Estimates, from a fitted model

# ML-estimated bulk modulus [GPa]; ML-estimated α_L [10⁻⁶/K]; ML-estimated Young modulus [GPa]; ML-estimated θ_D [K]
sodium hexafluoroindate (Na₃InF₆): 41.8 27.0 54 356
F₂: 4.01 44.1 8.9 157
YRu2: 174 9.0 120 263
Ba4GdB3S10: 40.1 14.6 47.7 241
Cu₅Sn₂: 109 19.0 118 291
LuGe₂Ni₁.₉₈Pd₀.₀₂: 131 13.0 124 297
Ti₄Ru₂C: 213 8.3 249 443
Mg₂.₄Zn₀.₆P₂O₈: 96 9.1 127 598
La₀.₀₈Ce₀.₉₂Mg₁₂: 38.4 20.5 57 345
AgIr₂: 237 8.5 273 311
Sn(B₃Se₄)₂: 27.8 12.6 42.4 220
NdFeTe3: 53 16.1 62 190
Mg₀.₉₈Cr₀.₀₂O₂H₂: 40.6 14.4 88 581
Li₁₅C₄: 30.8 25.8 46.5 531
Nd₄Ni₃Se₁₀: 70 14.4 79 236
HoV₂NdO₈: 123 4.6 127 400
BC₀.₇₅Ta₀.₂₅: 249 6.5 452 820
K₄SnTeBr₁₂: 13.6 37.8 16.4 134
In₇Se₁₀: 30.6 10.8 35.8 178
rubidium triiodide (RbI₃): 6.3 53.3 10.1 91.2
BaTi₀.₄₇Ge₁.₅₃O₅: 93 7.5 118 411
Ta2InO6: 177 5.0 206 416
Y₀.₃La₀.₇Te: 59 12.2 57 180
Ca₃Dy₂Si₃O₁₂: 129 7.5 167 552